crystal & functional & electron barrier [eV] \\
\hline
Ir(001) on SrF2(110) (fluorite structure) & ML-r2SCAN+rVV10 with HSE06 band edges & 4.50 \\
K(110) deposited on PbF2(110) (fluorite structure) & ML-r2SCAN+rVV10 with HSE06 band edges & 1.11 \\